These calculated values have been blurred a little, so none is exact.

The approximate r2SCAN+rVV10 with HSE06 band edges prediction for the valence-band edge of InSe above that of ZnPS3 of a vertical ZnPS3/InSe heterostructure of monolayers (remark: this method failed a lab check: barrier for holes) is about 0.2 eV.
Note that the approximate r2SCAN+rVV10 with HSE06 band edges conduction-band edge of InGaP2 above that of HfSe3 for InGaP2(001) [zincblende (100)] grown on HfSe3(001) is 1.67 eV.
For Cu interstitial migration in cubic ZnSe (F-43m, zinc-blende, q = +1), the approximate r²SCAN migration barrier for 3D percolation is 0.56 eV.
According to approximate r2SCAN+rVV10 with HSE06 band edges, the valence-band edge of BiFeO3 above that of SrHfO3 for BiFeO3(11-20) grown on SrHfO3(001) equals 0.2 eV.
In approximate r²SCAN, the unrelaxed W_ad associated with crystalline NbC/amorphous HfSiO4, interfacial oxygen 4.5 nm⁻² (remark: a learned potential made the glass) is 1.5 J/m^2.
Evaluating the interfacial segregation energy relative to bulk Si0.75Ge0.25 for As in place of Ge or Si at the interface of Si on Si0.75Ge0.25(001) (1.66×10¹⁴ per cm²) (remark: the alloy is an ordered stand-in) with approximate HSE gives 0.04 eV.
This section concerns a Hf2S(0001) contact on WSe2(0001) (remark: this method failed a lab check: a barrier's change between two metals on one substrate), whose E_F − E_v at the interface in approximate r2SCAN+rVV10 with HSE06 band edges is 0.60 eV.
If you need the interfacial segregation energy relative to bulk Si0.5Ge0.5 for Br (interstitial) at the boundary between the Si0.5Ge0.5 layer and the underlying Ge(001) (1.55×10¹⁴/cm²) (remark: the alloy is an ordered stand-in), approximate r²SCAN gives 0.0 eV.
For a vertical GeS/MoO3 heterostructure of monolayers (remark: unreliable, as it has next to no gap), approximate r2SCAN+rVV10 with HSE06 band edges gives the conduction-band edge of GeS above that of MoO3 as about 2.2 eV.
In this work, the association energy (neutral pair from neutral constituents, > 0 is attractive) for Y_{Al}-O_{N} in wurtzite AlN at the approximate HSE level is about 1.21 eV.
The predicted valence-band edge of TeO3 above that of GaGeTe for TeO3(01-12) grown on GaGeTe(0001), using approximate r2SCAN+rVV10 with HSE06 band edges, is -2.76 eV.
The total energy with the impurity replacing Si in the interior of Si minus that with it at the main interface site that approximate r²SCAN assigns to P in place of Ge or Si at the interface of Si0.5Ge0.5 on Si(110) (1.19×10¹⁴ per cm²) (remark: the alloy is an ordered stand-in) is about 0.0 eV.
The approximate r2SCAN+rVV10 with HSE06 band edges number for the conduction-band edge of BiClTe above that of HfNCl of a vertical BiClTe/HfNCl heterostructure of monolayers is about -0.45 eV.
Within approximate HSE, the interfacial segregation energy relative to bulk Si0.75Ge0.25 for Li as an interstitial at the interface of Si0.75Ge0.25 on Si(110) (1.19×10¹⁴ per cm²) (remark: the alloy is an ordered stand-in) comes to about 0.01 eV.
Approximate r²SCAN predicts the upper bound to the energy barrier for 2D migration in the (0 0 1) plane for migration of the Sc_{Ga}–V_{Ga} pair in monoclinic Ga2O3 (C2/m, β-phase, q = -3) (remark: r2SCAN's barrier changed by -0.47 eV from the smaller supercell to the larger, so it may not be converged in the cell's size) to be about 2.95 eV.
The approximate r²SCAN prediction for the energy required to form a vacancy of Pt migration by the vacancy mechanism in Ru (P63/mmc, hcp, on Ru's site, paired with a vacancy of Ru) is about 2.63 eV.
In this work, the (+1/0) charge transition level above the VBM for Sn_{Ga}-Mg_{Ga} in β-Ga2O3 at the approximate r²SCAN level is about 0.43 eV.
